Note: every value here is a machine-learned estimate of the named method's result; none was calculated or measured. Some random noise has been added.

For the work of adhesion (energy per area to part the interface into relaxed surfaces, leaving the impurity where the energy is lower) for W(110) on B-type pentoxide-type Nb2O5(111) with F at 3/4 monolayer coverage trapped beneath the film (remark: not checked against measurements), the ML-r2SCAN value is about 0.1 J/m2.
For Ti(0001) in contact with WC-ended W2C(110) (ζ-Fe2N structure) across an interface containing 8.8 atoms/nm² of O (remark: not checked against measurements), the ML-r2SCAN relaxed separation energy per unit area is 3.4 J/m².
Applied to an interface between ScSi and Si(111) containing a single F interstitial (remark: an idealized interface), ML-r2SCAN gives the segregation energy (minimum dopant energy over interface sites minus its energy within the semiconductor) as -2.0 eV.
For the Ir(001)/NaF(001) (rock salt structure) interface after the addition of S at 8.5 atoms per nm² (remark: not checked against measurements), the impurity-modified work of separation expected from ML-r2SCAN is 0.1 J/m².
Q: What is the ML-HSE06 binding energy for a complex of W at an interstitial site and the V_C defect at nearest-neighbour separation in SiC (P63mc) (remark: all defects neutral)? A: 4.7 eV.
The pair stabilization energy (energy saved by combining two neutral defects into a neutral complex) that ML-HSE06 assigns to the nearest-neighbour pair of substitutional As on the S site and C at a site normally held by S in WS2 (P63/mmc) is about 0.8 eV.
For the Re/Si(111) heterointerface hosting Ge at a site normally held by Si (remark: an idealized interface), ML-r2SCAN gives the interface segregation energy (referenced to the dopant inside the semiconductor, negative if the best interface site attracts it) as 0.3 eV.
Modelling the W-on-Si substitution paired with a single In atom replacing Si at nearest-neighbour distance in SiGe (F-43m) with ML-HSE06, one finds that the neutral-pair binding energy (positive when the pair is more stable than its separate neutral parts) is about 0.5 eV.
The ML-r2SCAN+rVV10 functional places the relaxed film-substrate work of separation for ScB2(10-11) (aluminium diboride structure) covered first with Cr at a dose of 7.2e14 cm^-2 and then with W(110) (remark: this method has passed no lab check, and failed one on pairs that react) at about 3.89 J/m².
Turning to an extra Pd atom between lattice sites as a nearest neighbour of an extra Al atom between lattice sites in rutile GeO2, the ML-HSE06 neutral binding energy (referenced to the two isolated neutral defects, positive if pairing is favoured) amounts to 0.90 eV.
